## ordered Rb0.25Li0.75YO2 (space group R-3), absolute temperature 300 K
ML-r²SCAN results
median lifetime of heat-carrying phonons: 7.8 ps

## Mn5ZnO12 (space group C2/m), at 300 K
ML-r2SCAN+U+rVV10 results
median lifetime of heat-carrying phonons: 12.3 ps

## NiFe2O8 (space group P-3), at 300 K
ML-r2SCAN+U+rVV10 results
median lifetime of heat-carrying phonons: 5.6 ps

## BaGa2SeS6 (space group P1), absolute temperature 300 K
ML-r²SCAN results
median lifetime of heat-carrying phonons: 7.1 ps

## B3LuO6 (space group R-3), absolute temperature 300 K
ML-r2SCAN+U results
median lifetime of heat-carrying phonons: 10.1 ps

## BaSrCu2O4 (space group Amm2), at 300 K
ML-r²SCAN results
median lifetime of heat-carrying phonons: 5.8 ps

## Y2P3O9F3 (space group P6_3/m), absolute temperature 300 K
ML-r²SCAN results
median lifetime of heat-carrying phonons: 2.50 ps

## NdSe2 (space group P21/c), at 300 K
ML-r²SCAN results
median lifetime of heat-carrying phonons: 7.2 ps

## ZnIn2SnN4 (space group I-42m), absolute temperature 300 K
ML-r²SCAN results
median lifetime of heat-carrying phonons: 63 ps

## LaRhSeO6 (space group P-31c), at 300 K
ML-r²SCAN results
median lifetime of heat-carrying phonons: 8.5 ps

## Sr3Se2S (space group I4/mmm), absolute temperature 300 K
ML-r2SCAN+rVV10 results
median lifetime of heat-carrying phonons: 14.7 ps

## ordered Ca2Al0.5Ga0.5VO6 (space group P-1), absolute temperature 300 K
ML-r²SCAN results
median lifetime of heat-carrying phonons: 2.11 ps

## LiY12Tm5O26 (space group P-1), absolute temperature 300 K
ML-r²SCAN results
median lifetime of heat-carrying phonons: 28.9 ps

## Cs2RbPaSeS11 (space group P-3), at 300 K
ML-r2SCAN+rVV10 results
median lifetime of heat-carrying phonons: 6.7 ps

## RbLi4Np2F11 (space group P3m1), absolute temperature 300 K
ML-r²SCAN results
median lifetime of heat-carrying phonons: 6.7 ps

## In3AsTe3 (space group Cm), absolute temperature 300 K
ML-r2SCAN+rVV10 results
median lifetime of heat-carrying phonons: 19.9 ps